README: all listed values are machine-learned estimates of what the stated method would give and should not be cited as calculations or measurements. Some random noise has been added.

For the O monovacancy adjacent to the Ta-on-Si substitution in Si2N2O, the defect-pair binding energy (all species neutral, positive for attraction) at the ML-predicted HSE06 level of theory is 1.0 eV.
Note that the ML-predicted r2SCAN segregation energy (negative when the best interface site is more stable than a site inside the semiconductor) for a single Co interstitial at the SiGe(001) face beneath a layer of VGe2 (remark: an idealized interface) is -2.38 eV.
With exchange and correlation described by ML-predicted HSE06, the pair binding energy (neutral charge states, negative if unbound) for a single Mn interstitial and one Nb atom in place of a host Zn atom side by side in zinc-blende ZnSe is about 2.5 eV.
Our ML-predicted HSE06 estimate of the neutral binding energy (referenced to the two isolated neutral defects, positive if pairing is favoured) for SiGe, ordered as zinc blende (the real alloy is random) with the O_Si substitutional defect sitting right next to a single Hf atom replacing Ge is 3.60 eV.
